Machine-learning estimates, not calculations

Within surrogate HSE06, B occupying one C site next to a single Mg atom replacing Si in 4H-SiC in P63mc is found to have a binding energy (positive if they attract) (B_C(0) + Mg_Si(+1) → B_C–Mg_Si(+1)) of 1.51 eV. Within ML-predicted HSE06, the P_N-O_i pair in β-Si3N4 is found to have a complex binding energy for total charge +2 of 3.06 eV. Within ML-HSE06, a Cu_i interstitial paired with interstitial F in monoclinic HfO2 in P21/c is found to have a stabilization energy of the pair in Cu_i(-1) + F_i(-1) → Cu_i–F_i(-2) of 0.22 eV. The 1NN complex of the N_i defect with an extra Be atom between lattice sites in wurtzite GaN in P63mc was studied in ML-estimated HSE06, where its binding energy (positive if they attract) (Be_i(+2) + N_i(0) → Be_i–N_i(+2)) equals 1.01 eV. Within ML-estimated HSE06, Bi replacing a Si atom next to a Cu atom at an interstitial site in diamond cubic Si is found to have a complex binding energy for total charge 0 of 0.31 eV. A nearest-neighbor pair of a vacant Y site and Mg in place of one Y atom in bixbyite Y2O3 was studied in estimated HSE06, where its binding energy (positive if they attract) (Mg_Y(-1) + v_Y(-3) → Mg_Y–v_Y(-4)) equals -0.6 eV. Within ML-estimated HSE06, the Cu_Zn-Fe_i complex in B4 ZnO is found to have a pair binding energy at total charge 0 of 1.11 eV. A nearest-neighbor pair of a Co interstitial and a P atom occupying a C site in cubic diamond (C) was studied in ML-HSE06, where its binding energy (positive if they attract) (Fermi level at mid-gap) equals -1.29 eV. Within ML-HSE06, B on Al's site next to Sr on Al's site in wurtzite AlN in P63mc is found to have a fixed-charge binding energy for B_Al(+1) + Sr_Al(+1) → B_Al–Sr_Al(+2) of 0.69 eV. Interstitial In next to interstitial Na in bixbyite In2O3 was studied in surrogate HSE06, where its binding energy (positive if they attract) (In_i(+1) + Na_i(+1) + 2 e⁻ → In_i–Na_i(0)) equals -0.17 eV. The C_O substitutional defect as a nearest neighbour of substitutional Na on the Zr site in Hf0.5Zr0.5O2 in hafnia's polar orthorhombic form, with Hf and Zr in alternate (001) planes was studied in estimated HSE06, where its binding energy of the -3 complex equals 0.49 eV. A complex of Sb replacing a Ga atom and substitutional Zr on the Ga sublattice in beta-Ga2O3 in C2/m was studied in surrogate HSE06, where its binding energy (positive if they attract) (between neutral defects) equals 0.17 eV. Within ML-predicted HSE06, the Fe_Al-Al_i complex in α-Al2O3 is found to have a pair binding energy (Fe_Al(-2) + Al_i(+1) → Fe_Al–Al_i(-1)) of 2.87 eV. The vanadium interstitial paired with Ta incorporated on the W sublattice in tungstenite (WS2) in No. 194 was studied in surrogate DFT-HSE06, where its binding energy of the complex (neutral defects, positive means attraction) equals 1.93 eV. Within estimated HSE06, the Cu_La-Sr_La complex in A-La2O3 is found to have an energy lowering upon pairing, Cu_La(-1) + Sr_La(-1) → Cu_La–Sr_La(-2) of 0.1 eV. The nearest-neighbour configuration of P occupying one Te site and Zr substituting for Cd in zinc-blende CdTe in F-43m was studied in estimated HSE06, where its energy released by the reaction P_Te(-1) + Zr_Cd(+2) → P_Te–Zr_Cd(+1) equals 0.85 eV.